Estimates, from a fitted model

By comparison, the ML-estimated highest optical phonon frequency of KLiO₂ is 21.4 THz.
By comparison, the ML-estimated total thermal conductivity of Y₄GaBiS₉ is 0.239 W/m·K.